Estimates for ideal, clean interfaces

- TiGa3(001) [I4/mmm] on an YSi2(101) [I41/amd] substrate: estimated r2SCAN+rVV10 ideal work of separation 2.3 J/m2
- Ti3SiC2(0001) [P63/mmc] on a Pt(111) [Fm-3m] substrate: estimated r2SCAN+rVV10 ideal work of separation 6.1 J/m2
- HoTe(100) [Fm-3m] on a Co2Al9(001) [P21/c] substrate: estimated r2SCAN+rVV10 ideal work of separation 1.8 J/m2
- Mo5Si3(100) [I4/mcm] on a LaP(100) [Fm-3m] substrate: estimated r2SCAN+rVV10 (remark: this method failed a lab check: work of separation) ideal work of separation 2.5 J/m2
- Zr2Ni(110) [I4/mcm] on a NbAs2(10-1) [C2/m] substrate: estimated r2SCAN+rVV10 ideal work of separation 3.3 J/m2
- Sr3SnO(100) [Pm-3m] on an Ag(110) [Fm-3m] substrate: estimated r2SCAN+rVV10 ideal work of separation 1.6 J/m2
- LiGa(111) [Fd-3m] on a DyH2(111) [Fm-3m] substrate: estimated r2SCAN+rVV10 ideal work of separation 1 J/m2
- LaRh2(110) [Fd-3m] on a Nb3Sn(100) [Pm-3n] substrate: estimated r2SCAN+rVV10 ideal work of separation 4 J/m2